## bilayer of TiBr$_2$
ML-r2SCAN+rVV10 results
remark: this method failed a lab check
work of separation W$_{sep}$: 0.201 J/m2

## Mo$_2$AuBiO$_8$ (I$\bar{4}$2d, #122)
ML-HSE results
high-frequency dielectric constant ε$_∞$: 4.79

## crystalline Ti$_3$Au electrode on amorphous ZrO$_2$, with 2 O/nm² at the interface
ML-r²SCAN results
remark: a learned potential made the glass
ideal work of separation with unrelaxed surfaces: 4.39 J/m2

## Ir$_3$PtGe$_4$(011) surface (Pm, #6)
ML-RPBE results
H adsorption energy (RPBE): -0.39 eV

## Cmcm TiSi2(001) on Pnma LaRhO3(100)
ML-r2SCAN+rVV10 with HSE06 band edges results
remark: this method failed a lab check
electron injection barrier: 0.67 eV

## Ge channel with an amorphous BeZrO$_3$ dielectric
ML-r2SCAN with hybrid band edges results
remark: a learned potential made the glass; this method failed a lab check
electron barrier height: 2.64 eV

## NaTaO$_3$–KTaO$_3$ heterointerface, strained to Ca$_{0.5}$Pb$_{0.5}$Zr$_{0.5}$Ge$_{0.5}$O$_3$ (001)
an ML model of a dielectric-dependent hybrid+SOC results
remark: this method failed a lab check
valence band lineup (NaTaO$_3$ measured from KTaO$_3$): -0.04 eV

## BiYNiGdO$_6$ (P$\bar{1}$, #2)
ML-r²SCAN results
effective hole mass: 2.23 m_0

## Ag(001) coating on ZnAl$_2$O$_4$(001)
ML-r2SCAN+rVV10 with HSE06 band edges results
electron injection barrier: 2.33 eV

## Cu$_2$Ga$_9$ScO$_{18}$ (R3, #146)
ML-r2SCAN+U results
E$_{form}$: -1.99 eV per atom

## Ni4B3 on GaP(001)
ML-r2SCAN with HSE06 band edges results
remark: this method failed a lab check
electron injection barrier: 1.19 eV

## AgSn electrode on amorphous SiO$_2$
ML-r²SCAN results
remark: a learned potential made the glass
ideal work of separation with unrelaxed surfaces: 0.04 J/m2

## amorphous Hf84W12Al4 oxide
ML-r2SCAN+rVV10 results
remark: a learned potential made the glass
volumetric mass density: 8.70 g cm⁻³

## Hf$_{32}$Al$_{3.9}$Si$_{3.1}$O$_{30.5}$N$_{30.5}$ glass
ML-r2SCAN+rVV10 results
remark: a learned potential made the glass
formation energy per atom: -2.59 eV per atom

## amorphous Ge12S56Te32
ML-r2SCAN+rVV10 results
remark: a learned potential made the glass
volumetric mass density: 3.75 g cm⁻³

## gallium-germanium-arsenic-tellurium-sulfur glass (18 at.% Ga, 11 at.% Ge, 22 at.% As, 35 at.% Te and 14 at.% S)
ML-r2SCAN+D3 results
remark: a learned potential made the glass
formation energy per atom: -0.15 eV per atom

## InP0.6875Sb0.3125/In0.25Al0.375Ga0.375As on In0.8125Al0.1875P(001)
ML-HSE06+SOC results
remark: this method failed a lab check
conduction band lineup (In$_{0.25}$Al$_{0.375}$Ga$_{0.375}$As measured from InP$_{0.6875}$Sb$_{0.3125}$): 0.25 eV

## Nb$_{10}$S$_7$ (C2/m, #12)
ML-r2SCAN, quasi-harmonic to first order results
r²SCAN orientation-averaged coefficient of linear thermal expansion at 300 K: 8.6 ppm/K

## Ti$_5$PS$_4$ (P$\bar{3}$1m, #162)
ML-HSE results
predicted E$_g$: 0.00 eV

## amorphous Al52Si39Sr9 oxynitride with 29% N
ML-HSE results
remark: a learned potential made the glass
predicted bandgap with tail states: 4.30 eV

## Sc$_4$LiOF$_{11}$ (P1, #1)
ML-r2SCAN+U results
effective hole mass: 16.3 m_0

## In$_{26}$Hf$_{11.7}$O$_{62.3}$ glass
ML-r2SCAN+rVV10 results
remark: a learned potential made the glass
formation energy per atom: -2.44 eV per atom

## Cu$_2$Ba$_2$Se (P$\bar{3}$m1, #164)
ML-r²SCAN results
predicted E$_g$: 0.00 eV

## Bi$_3$KO$_4$Br$_2$ (Amm2, #38)
ML-r2SCANh results
high-frequency dielectric constant ε$_∞$: 4.65